# Machine-learning estimates for real and hypothetical materials (not calculations)

## P-6m2 WN(10-10) on I4mm BaSrTi2O6(110) [perovskite (100)]
ML-r²SCAN+rVV10 with HSE06 band edges results
remark: this method failed a lab check
electron Schottky barrier: 0.27 eV

## AsTeO$_4$Br in P2$_1$/m, #11, temperature: 300 K
ML-r2SCAN results
isotopically pure lattice thermal conductivity: 1.37 W m⁻¹ K⁻¹

## SmFrS$_2$ in P4$_2$/nmc, #137
ML-HSE06 results
remark: 4f levels left out
estimated VBM–CBM gap: 2.87 eV

## ZrCo$_2$Cs$_6$O$_2$F$_{10}$ in I4/mmm, #139
ML-PBEsol+U results
low-frequency dielectric constant: 10.9

## amorphous P0.9Y0.1O2.4 on 4H-SiC
ML-r²SCAN with hybrid band edges results
remark: a learned potential made the glass; this method failed a lab check
conduction band step from 4H-SiC to P$_{0.9}$Y$_{0.1}$O$_{2.4}$: 4.63 eV

## SnSb in P6$_3$/mmc, #194
ML-PBEsol results
estimated VBM–CBM gap: 0.00 eV

## B3 CaSe
ML-r²SCAN+rVV10 results
direction-averaged phonon thermal conductivity of the isotopically pure crystal at 300 K from the Boltzmann transport equation with r2SCAN: 7.0 W m⁻¹ K⁻¹

## KY2NpMo3N8 in Pbcn
ML-r2SCAN results
r2SCAN electronic dielectric constant: 11.8

## 66.7MgO·33.3Al$_2$O$_3$ glass
ML-r²SCAN+rVV10 results
remark: a learned potential made the glass
volumetric mass density: 3.01 g/cm^3

## Ni (111) [Fm$\bar{3}$m]/Ag$_3$Sn (001) [Pmmn] stack, fit 3
ML-r²SCAN+rVV10 results
remark: this method failed a lab check
ideal work of separation: 2.69 J/m^2

## TaGaO$_4$ in Pbcn, #60, tantalum vacancy (VTa)
an ML model of the study of a defect (r²SCAN, against HSE06's band edges) results
remark: further charges may be stable
energy of formation of the defect with the Fermi energy at the gap centre, in the growth limit that favours it: 6.66 eV

## Fm-3m MgO(100) on P63/mmc MgMoN2(10-10), fit 4
ML-r²SCAN+rVV10 with HSE06 band edges results
valence band step from MgMoN$_2$ to MgO: -4.21 eV

## Ti$_3$K$_2$O$_7$ in P2$_1$/m, #11
ML-HSE06 results
optical permittivity ε$_{opt}$: 3.73

## Cs2Cd2(CO3)3 in I213
ML-r2SCAN results
remark: without LO-TO splitting
highest optical phonon frequency at Γ: 1523 cm^-1

## BiMo6Te8 in R-3
ML-r2SCAN results
intraband plasma frequency: 1.22 eV

## C$_2$PN$_3$Cl$_4$ in Cmcm, #63
ML-r²SCAN+rVV10 results
hole effective mass m$_p$*: 6.1 mₑ